Surrogate-model predictions

formula & theory & remark & work of separation [J/m²] \\
\hline
hexagonal TiB$_{2}$(10$\bar{1}$1)/hexagonal BeO(11$\bar{2}$0) & surrogate r2SCAN+rVV10 & this method failed a lab check: work of separation & 0.78 \\
cubic ScAs(100)/hexagonal CuS(0001) & surrogate r2SCAN+rVV10 & - & 1.11 \\
tetragonal MoSi$_{2}$(001)/orthorhombic PdGe(111) & surrogate r2SCAN+rVV10 & - & 2.65 \\
P-421c Pd4Se(100) on Im-3m Mo(110) & surrogate r2SCAN+rVV10 & - & 4.58 \\
α-V$_{3}$S(100)/cubic SrZrO$_{3}$(100) & surrogate r2SCAN+rVV10 & this method failed a lab check: work of separation & 2.07 \\
cubic TaN(100)/orthorhombic SiS$_{2}$(110) & surrogate r2SCAN+rVV10 & this method failed a lab check: work of separation & 0.47 \\
spinel ZnAl$_{2}$S$_{4}$(110)/cubic SrF$_{2}$(110) & surrogate r2SCAN+rVV10 & - & 0.82 \\
Pm-3m NiAl(111) on F-43m GaP(111)A & surrogate r2SCAN+rVV10 & this method failed a lab check: work of separation & 3.11 \\